Estimates, from a fitted model

Recall that the ML-estimated formation enthalpy of PuZn3 is -0.30 eV/atom.